Neural-network predictions for possibly hypothetical materials (not calculations):

With ML-r2SCAN and HSE06, we obtain for F3OTlZn (Pmn2_1, #31) a static k value of 11.8. With ML-DFT (r2SCAN), we obtain for amorphous Co85Hf7P8 (remark: a learned potential made the glass) an energy of formation from the elements of -0.04 eV per atom. With ML-r2SCAN+rVV10, we obtain for Ag5Al2Au4(101) (P2/m, #10) a work function Φ of 4.69 eV. With an ML model of a dielectric-dependent hybrid+SOC, we obtain for the interface of BaTiO3 with LaAlxY1−xO3 (x = 0.75), coherently strained to (001)-oriented Ba0.5Pb0.5Zr0.5Ti0.5O3 (remark: this method failed a lab check) a conduction band offset of LaAl0.75Y0.25O3 with respect to BaTiO3 of 2.75 eV.